# A fitted model's guesses for known or invented materials (not simulated directly)

BZO (Pnma, orthorhombic), V_O migration, ion charge: -2, path: the easiest / ML-r2SCAN on a learned potential's paths / migration energy 0.60 eV
cobaltomenite (CoSeO3·2H2O) / ML-r2SCAN+U and HSE06 / εs 6.35
Sr4PbTe5 (R-3m, rhombohedral) / ML-r2SCAN+rVV10 / shear modulus of elasticity 23.1 GPa
K2In8Se13 (001) (C2/m, monoclinic) / ML-r2SCAN / valence band maximum below the vacuum level 4.77 eV